Ti0.46Si0.44Mg0.1O1.681N0.146 glass; ML-r2SCAN meta-GGA (remark: a learned potential made the glass); energy of formation: -2.79 eV/atom
Pd3AgAu5(21-30) slab [P31m, No. 157]; ML-RPBE; RPBE adsorption energy of CO: -1.20 eV
RbTaN2 [R-3m], (10-14) surface; ML-r2SCAN meta-GGA; VBM depth below vacuum: 2.94 eV
In0.125Ga0.875As0.1875Sb0.8125/In0.5625Al0.4375P on InP(110); ML-HSE06 + SOC (remark: this method failed a lab check); valence band offset ΔE_v (positive if lower in the second layer): 1.34 eV
InAs–In0.6875Al0.25Ga0.0625As heterointerface grown on InP(001); ML-HSE06 + SOC (remark: this method failed a lab check); conduction band offset ΔE_c (positive if lower in the first layer): 0.36 eV
Ca6OC2F3 [C2/m]; ML-r2SCAN meta-GGA; modulus of rigidity: 37.1 GPa
ZnMn4F10 [P-4]; ML-r²SCAN+U; estimated band gap: 3.62 eV
Cu3VS4 [P-43m], N on S's site; ML-HSE06 hybrid DFT (remark: further charges may be stable); trap level E_t − E_v (0/−): 0.60 eV
LiY4AgSe7 [Pbcm, No. 57]; ML-r2SCAN meta-GGA; total (electronic + ionic) dielectric constant: 18.7
NaAmMo2O8(112) slab [I-4, No. 82], from the bulk band edges; ML-HSE06 hybrid DFT; VBM depth below vacuum: 7.75 eV
La4Ti3O12(0001) grown on SiO2(110) (I-42d); ML-r²SCAN+rVV10 with HSE06 band edges; valence band offset ΔE_v (positive if lower in the substrate): 2.03 eV
AgGaSeS [I2_12_12_1, No. 24]; ML-r²SCAN+rVV10; hole effective mass: 0.87 m0